Calculated results with some random noise added

2H-WSe2, Re incorporated on the W sublattice; approximate HSE06 hybrid DFT (remark: the donor level of Re_W is probably too deep); (0/-1) charge transition level above the VBM: 1.3 eV
AlN, complex of O incorporated on the N sublattice and Mg incorporated on the Al sublattice; approximate HSE06 hybrid DFT (remark: at or just beyond a band edge in HSE06); (0/-2) charge transition level above the VBM: 6.18 eV
hexagonal La2O3 (space group P-3m1), complex of a native O interstitial and a native O interstitial; approximate HSE06 hybrid DFT; (0/-2) charge transition level above the VBM: 2.1 eV
GaAs, complex of an As-site vacancy and O incorporated on the As sublattice; approximate HSE06 hybrid DFT (remark: the host may rearrange around O_As–v_As(+2); the host may rearrange around O_As–v_As(0); O_As–v_As can rearrange into a lower defect); (+2/0) charge transition level above the VBM: -0.07 eV
zinc-blende SiGe (space group F-43m), P on Si's site next to interstitial O, an ordered alloy; approximate HSE06 hybrid DFT (remark: P_Si–O_i(+1) can rearrange into a lower defect; P_Si(+1) can rearrange into a lower defect); binding energy Eb for neutral pair from neutral constituents (positive = bound): -0.16 eV
alpha-Al2O3 (space group R-3c), complex of the H interstitial and Zr incorporated on the Al sublattice; approximate HSE06 hybrid DFT; (-1/-2) charge transition level above the VBM: 7.64 eV
2H-MoS2 (space group P63/mmc), Ti on Mo's site next to a vacancy of Mo; approximate HSE06 hybrid DFT (remark: Ti_Mo–v_Mo(-3) may not be converged); (-2/-3) charge transition level above the VBM: 1.62 eV
baddeleyite-type HfO2, complex of Sr incorporated on the Hf sublattice and C incorporated on the O sublattice; approximate HSE06 hybrid DFT (remark: the host may rearrange around C_O–Sr_Hf(+1)); binding energy Eb for C(O) (q = +3) + Sr(Hf) (q = -2) ⇌ (C(O)–Sr(Hf)) (q = +1) (positive = bound): 1.91 eV
ZnO, diffusion of Zn-site Si via Zn vacancies, neutral; approximate HSE06 hybrid DFT; migration energy in the (0 0 1) plane: 2.57 eV
HfZrO4 (space group Pc), vacancy of Hf next to a vacancy of O, an ordered alloy; approximate HSE06 hybrid DFT (remark: the host may rearrange around v_Hf–v_O(0); v_Hf can rearrange into a lower defect); binding energy Eb for V(Hf) (q = -2) + V(O) (q = +2) ⇌ (V(Hf)–V(O)) (q = 0) (positive = bound): 2.21 eV
Si, complex of substitutional B and substitutional Al; approximate HSE06 hybrid DFT; binding energy Eb for Fermi energy at the conduction band edge (positive = bound): -0.8 eV
GaN, complex of a native N interstitial and Fe incorporated on the Ga sublattice; approximate HSE06 hybrid DFT; (0/-1) charge transition level above the VBM: 2.3 eV
bixbyite Y2O3, complex of Ge incorporated on the Y sublattice and Ge incorporated on the Y sublattice; approximate HSE06 hybrid DFT; (+2/0) charge transition level above the VBM: 2.68 eV
β-Si3N4, complex of the H interstitial and C incorporated on the N sublattice; approximate HSE06 hybrid DFT; (+2/0) charge transition level above the VBM: 0.31 eV
β-Ga2O3 (space group C2/m), Cl on O's site next to Si on Ga's site; approximate HSE06 hybrid DFT (remark: at or just beyond a band edge in HSE06); (+2/0) charge transition level above the VBM: 4.35 eV
4H-SiC, complex of a Si-on-C antisite and Mg incorporated on the Si sublattice; approximate HSE06 hybrid DFT; binding energy Eb for Mg(Si) (q = 0) + Si(C) (q = 0) ⇌ (Mg(Si)–Si(C)) (q = 0) (positive = bound): 1.98 eV
monoclinic ZrO2, complex of La incorporated on the Zr sublattice and C incorporated on the O sublattice; approximate HSE06 hybrid DFT; (0/-1) charge transition level above the VBM: 2.74 eV
C (space group Fd-3m), P-vacancy complex; approximate HSE06 hybrid DFT; binding energy Eb for neutral pair from neutral constituents (positive = bound): 8.16 eV
BN (space group F-43m), complex of a B-site vacancy and C incorporated on the B sublattice; approximate HSE06 hybrid DFT; (+1/0) charge transition level above the VBM: 1.49 eV
MgO, Ga incorporated on the Mg sublattice; approximate HSE06 hybrid DFT; (+1/-1) charge transition level below the CBM: 0.8 eV
hafnon (HfSiO4), complex of a Hf-site vacancy and Ti incorporated on the Hf sublattice; approximate HSE06 hybrid DFT (remark: the host may rearrange around Ti_Hf–v_Hf(+1)); (+1/0) charge transition level above the VBM: 0.28 eV
InGaZnO4 (space group P2/m), complex of W incorporated on the In sublattice and Hf incorporated on the In sublattice, alloy in an ordered configuration; approximate HSE06 hybrid DFT; binding energy Eb for neutral pair from neutral constituents (positive = bound): 0.06 eV
ZnSe, S hopping between interstitial positions, neutral; approximate r2SCAN meta-GGA; 3D migration barrier: 0.35 eV
rutile GeO2, complex of the H interstitial and the H interstitial; approximate HSE06 hybrid DFT; binding energy Eb for Fermi energy at the conduction band edge (positive = bound): -0.19 eV
LiTaO3 (space group R3c), Sn migration by the interstitial mechanism, rhombohedral, charge +2; approximate r2SCAN meta-GGA; 3D migration barrier: 4.03 eV
ZnTe, zinc divacancy; approximate HSE06 hybrid DFT (remark: v_Zn–v_Zn can rearrange into a lower defect); (-3/-4) charge transition level above the VBM: 1.59 eV
WS2 (space group P63/mmc), Se migration by the vacancy mechanism, bulk 2H, on S's site, paired with a vacancy of S, charge 0; approximate HSE06 hybrid DFT (remark: At the highest saddle the closed shell isn't the lowest electronic state; If the spin changes on the way, to 2 unpaired electrons, the barrier in r2SCAN could be as low as 3.18 eV; If the spin changes on the way, to 2 unpaired electrons, the barrier in HSE06 could be as low as 3.23 eV); migration energy in the (0 0 1) plane: 3.25 eV
zinc-blende ZnS, N hopping between interstitial positions, +1 charge state, unpaired electrons: 2; approximate HSE06 hybrid DFT (remark: If the spin changes on the way, to 0 unpaired electrons, the barrier in r2SCAN could be as low as 1.32 eV; If the spin changes on the way, to 0 unpaired electrons, the barrier in HSE06 could be as low as 1.35 eV; In r2SCAN, in the smaller cell, this record's own spin lies at only 1.59 eV at the highest saddle of the path with 0 unpaired electrons); 3D migration barrier: 1.93 eV